Surrogate-model predictions

Compound & System & Theory & Hopping barrier for long-range diffusion [eV] \\
\hline
3C-SiC & +1 state of the As_C–V_C complex & ML-estimated r2SCAN & 5.39 \\